Machine-learning estimates, not calculations

When a film of cubic YP(100) on B27-TiB(210) is calculated with surrogate r²SCAN+rVV10, the separation work is 2.19 J m⁻². When a film of hexagonal NbN(10-12) on L10 NbIr(100) is calculated with surrogate r²SCAN+rVV10, the separation work is 5.16 J m⁻². We ran surrogate r²SCAN+rVV10 on a film of Heusler Co2FeGa(100) on tetragonal Cu2ZnSnSe4(100) (remark: this method failed a lab check: work of separation) and found that its separation work is 2.36 J m⁻². We ran surrogate r²SCAN+rVV10 on a film of tetragonal TaP(001) on α2-Ti3Al(10-10) and found that its separation work is 4.65 J m⁻². We ran surrogate r²SCAN+rVV10 on a film of cubic Mo3Si(111) on tetragonal MnAl(001) and found that its separation work is 4.37 J m⁻². We ran surrogate r²SCAN+rVV10 on a film of fcc Co(110) on bcc W(100) and found that its separation work is 4.62 J m⁻². We ran surrogate r²SCAN+rVV10 on a film of monoclinic Pd7Se2(10-1) on trigonal La2O3(01-11) (remark: this method failed a lab check: work of separation) and found that its separation work is 1.08 J m⁻². When a film of TiSi2(001) [Cmcm] on body-centered tetragonal In(110) is calculated with surrogate r²SCAN+rVV10, the separation work is 1.4 J m⁻². When a film of bcc Cr(110) on L10 MnPt(110) is calculated with surrogate r²SCAN+rVV10, the separation work is 4.22 J m⁻². When a film of NaCl-type ThGe(100) on TaN(11-20) [P-6m2] is calculated with surrogate r²SCAN+rVV10, the separation work is 2.9 J m⁻². We ran surrogate r²SCAN+rVV10 on a film of trigonal Ta2C(0001) on hexagonal MnSb(10-10) and found that its separation work is 3.03 J m⁻². When a film of cubic SrPd2(100) on tetragonal Zr3Te(100) is calculated with surrogate r²SCAN+rVV10, the separation work is 2.76 J m⁻². We ran surrogate r²SCAN+rVV10 on a film of α-Pt2Si(112) on C-type Pr2O3(110) (remark: this method failed a lab check: work of separation) and found that its separation work is 1.75 J m⁻². When a film of 1T-PtTe2(0001) on rhombohedral RbDyO2(0001) is calculated with surrogate r²SCAN+rVV10 (remark: this method failed a lab check: work of separation), the separation work is 0.29 J m⁻². When Mo-terminated MoB2(0001) with a Na(110) overlayer is calculated with surrogate r²SCAN+rVV10 (remark: this method has passed no lab check, and failed one on pairs that react), the ideal work of separation (W_sep) is 1.45 J m⁻². When a film of hexagonal Cd(0001) on D0a TaNi3(010) is calculated with surrogate r²SCAN+rVV10, the separation work is 2.9 J m⁻². When a film of C15 MgCu2(110) on antiperovskite Ti3InN(110) is calculated with surrogate r²SCAN+rVV10, the separation work is 3.57 J m⁻². We ran surrogate r²SCAN+rVV10 on a film of tetragonal CuAu(001) on tetragonal ZrH2(101) and found that its separation work is 2.73 J m⁻². When P63/mmc Ti2InN(0001) on P-3m1 ZrTe2(0001) is calculated with surrogate r²SCAN+rVV10, the separation work is 1.96 J m⁻². When a film of tetragonal YB4(001) on tetragonal ZnF2(110) is calculated with surrogate r²SCAN+rVV10 (remark: this method failed a lab check: work of separation), the separation work is 2.41 J m⁻². We ran surrogate r²SCAN+rVV10 on a film of orthorhombic LaRh(010) on rhombohedral B13C2(0001) and found that its separation work is 3.06 J m⁻². When a film of monoclinic TaSe3(001) on cubic BeS(100) is calculated with surrogate r²SCAN+rVV10 (remark: this method failed a lab check: work of separation), the separation work is 0.38 J m⁻². We ran surrogate r²SCAN+rVV10 on a film of cubic ScNiBi(110) on brownmillerite Ba2In2O5(100) and found that its separation work is 2.52 J m⁻². When a film of cubic HoTe(100) on tetragonal InBi(001) is calculated with surrogate r²SCAN+rVV10, the separation work is 0.69 J m⁻².